Estimated by a model fitted to DFT

- rhombohedral InF$_3$ (10$\bar{1}$1) with a cubic LiCl (100) overlayer: surrogate r2SCAN+rVV10 work of separation per unit area 0.63 J/m2
- P21/m ZrTe3(10-1) on P63/mmc MnSb(10-10): surrogate r2SCAN+rVV10 work of separation per unit area 0.95 J/m2
- R32 Ni3S2(10-11) on I4/mmm Ca2ZnN2(001): surrogate r2SCAN+rVV10 (remark: this method failed a lab check: work of separation) work of separation per unit area 0.99 J/m2
- NiAl (110) deposited on Al-terminated Ti$_2$AlN (0001): surrogate r2SCAN+rVV10 (remark: this method has passed no lab check, and failed one on pairs that react) interface separation energy 2.98 J/m2